Values estimated by a neural network for materials that may not exist:

- melt-quenched amorphous 64Nb2O5–36Al2O3 (mol%): ML-r2SCAN+rVV10 (remark: a learned potential made the glass) E 85 GPa
- strontium zirconium nitride (Sr2Zr5N8) (#8), (40-3) surface: ML-r²SCAN ionisation energy 3.6 eV
- K3Ga3Si4Ge9 (#1): ML-r²SCAN average linear thermal expansion coefficient at room temperature 11 ppm/K
- HgxMg1−xS (x = 0.5)–In0.125Al0.8125Ga0.0625As0.625Sb0.375 heterointerface (substrate: GaAs(110)): ML-HSE06+SOC (remark: this method failed a lab check) band offset CBM(In0.125Al0.8125Ga0.0625As0.625Sb0.375) − CBM(Hg0.5Mg0.5S) 0.7 eV
- Fm-3m TiN(100) on R-3c ScBO3(10-14): ML-r2SCAN+rVV10 with HSE06 band edges (remark: this method failed a lab check) n-type Schottky barrier height 1.3 eV
- AlP (110)/ZrNi2Si2 interface: ML-r2SCAN with HSE06 band edges (remark: this method failed a lab check) n-type Schottky barrier height 0.7 eV
- aluminum gallium rhenium silicide (AlGa3Re4Si4) (#2), 300 K: ML-r2SCAN+rVV10 κ_lat without phonon-isotope scattering 8 W/m·K
- SrAg2Pd2 (I4/mmm), Pd and Ag on each other's sites, charge: 0: ML-r²SCAN ΔE for site exchange of a nearby atom pair 0.3 eV
- Y2NiPt4Al3 intermetallic (#115), (112) surface: an ML model of the study of adsorption in HSE06 (starting from r2SCAN's structures) HSE06 adsorption energy of H -0.8 eV
- indium tungsten oxide (In6WO12) (#148), migration of the oxygen vacancy, ion charge: -2, path: the easiest: ML-r2SCAN on a learned potential's paths E_mig 1.0 eV
- tetragonal Pt3Ge (112) on a tetragonal AlInAs2 (100) [zincblende (110)] substrate: ML-r2SCAN+rVV10 with HSE06 band edges (remark: this method failed a lab check) n-type Schottky barrier height 0.7 eV
- Hf2Zr2NbC4N (#194): ML-r²SCAN resistivity ρ at 300 K 33 μΩ cm
- cubic GaSb (110)/monoclinic TaSb2 (001) junction: ML-r2SCAN+rVV10 (remark: this method failed a lab check) interfacial work of separation 1.8 J m⁻²
- Fd-3m NdPt2(111) on Cm B4C(010): ML-r2SCAN+rVV10 with HSE06 band edges (remark: this method failed a lab check; 4f levels left out) n-type Schottky barrier height 2.5 eV
- a-Ni59Ti11Zr30: ML-r²SCAN (remark: a learned potential made the glass) mass per unit volume 7.6 g/cm^3
- C13H9AuBr3Ge (P-1): ML-r2SCAN+rVV10 m_h* 3 m0